Estimates for ideal, clean interfaces

With ML-predicted r2SCAN+rVV10, we obtain for cubic TmAu(110)/cubic PbF2(111) (remark: this method failed a lab check: work of separation) an ideal work of separation of 1.61 J/m^2.
With ML-predicted r2SCAN+rVV10, we obtain for orthorhombic Si2N2O(110)/tetragonal Ba2OTe(001) an ideal work of separation of 1.73 J/m^2.
With ML-predicted r2SCAN+rVV10, we obtain for Fd-3m Si(111) on Cmc21 Al4CO4(110) an ideal work of separation of 1.26 J/m^2.
Calculations on rhombohedral Bi(0001)/Cu3Au-type VIr3(100) with ML-predicted r2SCAN+rVV10 yield an ideal work of separation of 1.99 J/m^2.
Calculations on orthorhombic Pd3Te2(021)/tetragonal TiGa3(101) with ML-predicted r2SCAN+rVV10 yield an ideal work of separation of 2.45 J/m^2.
Calculations on cubic ZrRu(100)/orthorhombic PdSi(101) with ML-predicted r2SCAN+rVV10 yield an ideal work of separation of 4.02 J/m^2.
With ML-predicted r2SCAN+rVV10, we obtain for cubic ZrRh3(110)/CuAu-type NbIr(110) an ideal work of separation of 5.28 J/m^2.
With ML-predicted r2SCAN+rVV10, we obtain for anti-ThCr2Si2-type La2BiO2(101)/tetragonal Co2B(110) an ideal work of separation of 2.62 J/m^2.